CaCr4NiO8 (P21/m), Ca on Cr's site by ML-HSE (remark: further charges may be stable) => transition level above valence band (0/-1) 0.56 eV
double perovskite PtZnLa2O6, O-site N by ML-r²SCAN with HSE06 band edges (remark: further charges may be stable) => transition level above valence band (0/-1) 1.62 eV
tetragonal ScKRb2F6, Rb vacancy defect by ML-DD-RSH-CAM (remark: further charges may be stable) => transition level above valence band (0/-1) 3.63 eV
Cu6As4S9 (P1, No. 1), S-site vanadium by ML-HSE (remark: further charges may be stable) => transition level above valence band (0/-1) 0.41 eV